1. Fe3Al2Ge3O12 (space group Cc, #9): ML-r²SCAN+U slope of ln(magnetic moment) vs. ln(volume) 0.04
2. ordered Mg0.5Cd0.5Se (space group Pmc21, #26): ML-r²SCAN+rVV10 and r²SCAN αe 0.62
3. film of Zn(0001) on MgTiO3(10−14) (ilmenite structure): ML-r²SCAN+rVV10 (remark: this method failed a lab check) wetting angle θ 93 deg
4. RaCu2Hf2O7 (space group Pnma, #62): ML-r²SCAN and HSE06 total infrared intensity 10419 km/mol
5. Li3La3VGaO10 (space group P3m1): ML-r²SCAN maximum phonon gap 46 1/cm
6. RbLiPuS3 (space group Cmcm, #63): ML-r²SCAN shifted to the HSE06 gap birefringence (λ = 589 nm) 0.77
7. CuZn2V2O8 (space group P-1, #2): ML-r²SCAN+U single-crystal elastic constant C13 76 GPa
8. Mg6PdGa (space group I4/mmm, #139), (112) surface: ML-r²SCAN azimuthally averaged tensile surface stress 1.36 N/m